Surrogate-model predictions

ML-predicted HSE06 gives Ag replacing a Hf atom paired with substitutional B on the Hf sublattice in monoclinic HfO2 (remark: shallow levels aren't counted) a transition level above valence band (0/-1) of 0.98 eV.
surrogate HSE06 predicts that a complex of substitutional Ag on the C sublattice and a Na_i interstitial in 4H-SiC (remark: shallow levels aren't counted) has a transition level above valence band (0/-1) of 1.72 eV.